At the ML-DFT (r2SCAN) level, tetragonal ordered Zr0.5Hf0.5Pd3 (P4/mmm, #123) shows a vm of 3.07 km s⁻¹. According to ML-DFT (r2SCAN), rhombohedral Bi2PoTe2 (R-3m, #166) has a vm of 1.62 km s⁻¹. At the ML-DFT (r2SCAN) level, rhombohedral LaAg3Se3 (R-3, #148) shows a vm of 1.90 km s⁻¹. According to ML-DFT (r2SCAN), rhombohedral YIr3Si7 (R-3c, #167) has a vm of 4.28 km s⁻¹. According to ML-DFT (r2SCAN), trigonal Ba2NiIrAl4 (P3c1, #158) has a vm of 2.67 km s⁻¹. According to ML-DFT (r2SCAN), trigonal U3Sn4As3P3Se (P-3m1, #164) has a vm of 2.40 km s⁻¹. At the ML-DFT (r2SCAN) level, hexagonal Ti3NbAlVSn3 (P6_3/mcm, #193) shows a vm of 3.78 km s⁻¹. At the ML-DFT (r2SCAN) level, Sc2Mg2Cu3 (R-3m) shows a vm of 2.97 km s⁻¹. According to ML-r2SCAN+rVV10, Mg3CdSe4 (P-43m) has a vm of 2.31 km s⁻¹. According to ML-DFT (r2SCAN), rhombohedral Au2PdFe3 (R-3m, #166) has a vm of 2.16 km s⁻¹. At the ML-r2SCAN+rVV10 level, monoclinic Ba2InCN (P2_1/m, #11) shows a vm of 1.90 km s⁻¹. At the ML-DFT (r2SCAN) level, tetragonal Ti2MoCu (P4/mmm, #123) shows a vm of 2.79 km s⁻¹.